compound & method & remark & static dielectric constant \\
\hline
amorphous Fe39Hf32Ta29 oxide & ML-r²SCAN & a learned potential made the glass & 17.7 \\
a-Ge–As–Te–S (31 at.% Ge, 5 at.% As, 31 at.% Te and 33 at.% S) & ML-r²SCAN & a learned potential made the glass & 14.1 \\
amorphous Ti48La36Ta16 oxide & ML-r²SCAN & a learned potential made the glass & 25.0 \\
a-Ga-Sr-O-N (cation ratio Ga:Sr = 89:11, N/(N+O) = 0.6) & ML-r²SCAN & a learned potential made the glass & 12.8 \\
a-Ge–Te (69 at.% Ge and 31 at.% Te) & ML-r²SCAN & a learned potential made the glass & 27.0 \\
a-Ta$_{0.41}$Bi$_{0.32}$Hf$_{0.27}$O$_{x}$ & ML-r²SCAN & a learned potential made the glass & 22.3 \\
a-Zn$_{0.68}$W$_{0.18}$Sn$_{0.14}$O$_{x}$ & ML-r²SCAN & a learned potential made the glass & 14.5 \\
amorphous Hf35Zr32La17Ti16 oxide & ML-r²SCAN & a learned potential made the glass & 22.7 \\